ML estimates for materials that may not exist.

crystal; space group; case; functional; ionization potential (IP) [eV]
RaCa2O3 (101) surface; #65; from the bulk band edges; ML-HSE06; 3.99
AgSnVO5; C2/c; (11-1) surface, from the bulk band edges; ML-HSE06; 7.62
ZnPO4 (110) surface; #62; from the bulk band edges; ML-r2SCAN+U; 8.30
La2MgPtO6; R-3; (0001) surface, from the bulk band edges; ML-r²SCAN; 3.68